Learned estimates of DFT results for known or invented materials (not calculations).

orthorhombic In3 Sm2 Sn3 [Pmmm] / ML-r2SCAN+rVV10, from the Fermi surface / average unscreened plasma frequency: 6.13 eV
monoclinic ordered Si0.2Sn0.8 [C2/m] / ML-r2SCAN meta-GGA / plasma frequency: 5.97 eV
orthorhombic Al1 Ni2 Y6 [Immm] / ML-r2SCAN meta-GGA / plasma frequency: 1.59 eV
tetragonal Co3 Pt4 Sb1 [P4/mmm] / ML-r2SCAN meta-GGA / plasma frequency: 4.56 eV
orthorhombic In1 Ir2 Mg2 Ni1 Y3 [Amm2] / ML-r2SCAN meta-GGA / plasma frequency: 3.20 eV
Rh3InGe2 [P63/mmc] / ML-r2SCAN meta-GGA / plasma frequency: 5.33 eV
orthorhombic Al5 Cu1 Ir1 Li2 Rh6 [Pmmn] / ML-r2SCAN meta-GGA / plasma frequency: 4.42 eV
MoAu9Ga2 [Fm-3m] / ML-r2SCAN meta-GGA / plasma frequency: 4.23 eV